At room temperature, NbNi2 has an ML-estimated elastic stiffness constant C33 of 550 GPa.
Ir0.3Be0.7; ML-estimated C33; 297 GPa